{"compound": "Au(Zr) alloy at 400 K", "method": "ML-DFT-r2SCAN", "free energy of segregation to grain boundaries [eV]": -0.24}
{"compound": "Al(Ir) alloy at 450 K", "method": "ML-DFT-r2SCAN", "free energy of segregation to grain boundaries [eV]": -0.63}
{"compound": "Cu(Ga) alloy at 700 K", "method": "ML-DFT-r2SCAN", "free energy of segregation to grain boundaries [eV]": -0.22}
{"compound": "Ag(Zn) alloy at 600 K", "method": "ML-DFT-r2SCAN", "free energy of segregation to grain boundaries [eV]": -0.14}
{"compound": "Cu(Ga) alloy at 750 K", "method": "ML-DFT-r2SCAN", "free energy of segregation to grain boundaries [eV]": -0.22}
{"compound": "Ru(Zr) alloy at 500 K", "method": "ML-DFT-r2SCAN", "free energy of segregation to grain boundaries [eV]": -0.66}
{"compound": "Cu(Sc) alloy at 450 K", "method": "ML-DFT-r2SCAN", "free energy of segregation to grain boundaries [eV]": -0.86}
{"compound": "Cu(Te) alloy at 550 K", "method": "ML-DFT-r2SCAN", "free energy of segregation to grain boundaries [eV]": -0.95}
{"compound": "Ta(Se) alloy at 900 K", "method": "ML-DFT-r2SCAN", "free energy of segregation to grain boundaries [eV]": -1.64}
{"compound": "Ag(Y) alloy at 650 K", "method": "ML-DFT-r2SCAN", "free energy of segregation to grain boundaries [eV]": -0.39}
{"compound": "La in Al at 550 K", "method": "ML-DFT-r2SCAN", "free energy of segregation to grain boundaries [eV]": -1.81}
{"compound": "Pd(Ca) alloy at 750 K", "method": "ML-DFT-r2SCAN", "free energy of segregation to grain boundaries [eV]": -0.52}
{"compound": "Sc in W at 500 K", "method": "ML-DFT-r2SCAN", "free energy of segregation to grain boundaries [eV]": -0.77}
{"compound": "Pd(Be) alloy at 800 K", "method": "ML-DFT-r2SCAN", "free energy of segregation to grain boundaries [eV]": -0.52}
{"compound": "Ta(F) alloy at 700 K", "method": "ML-DFT-r2SCAN", "free energy of segregation to grain boundaries [eV]": -1.40}
{"compound": "Mo(Cr) alloy at 700 K", "method": "ML-DFT-r2SCAN", "free energy of segregation to grain boundaries [eV]": -0.39}
{"compound": "Ni(Au) alloy at 650 K", "method": "ML-DFT-r2SCAN", "free energy of segregation to grain boundaries [eV]": -0.61}
{"compound": "Ti(P) alloy at 750 K", "method": "ML-DFT-r2SCAN", "free energy of segregation to grain boundaries [eV]": -0.66}
{"compound": "Be in Al at 900 K", "method": "ML-DFT-r2SCAN", "free energy of segregation to grain boundaries [eV]": -0.37}
{"compound": "Cu(Sb) alloy at 650 K", "method": "ML-DFT-r2SCAN", "free energy of segregation to grain boundaries [eV]": -0.72}
{"compound": "Au(Cu) alloy at 700 K", "method": "ML-DFT-r2SCAN", "free energy of segregation to grain boundaries [eV]": -0.15}
{"compound": "Se in Mo at 650 K", "method": "ML-DFT-r2SCAN", "free energy of segregation to grain boundaries [eV]": -1.46}
{"compound": "Nb in W at 750 K", "method": "ML-DFT-r2SCAN", "free energy of segregation to grain boundaries [eV]": -0.31}
{"compound": "Rh(Cu) alloy at 750 K", "method": "ML-DFT-r2SCAN", "free energy of segregation to grain boundaries [eV]": -0.24}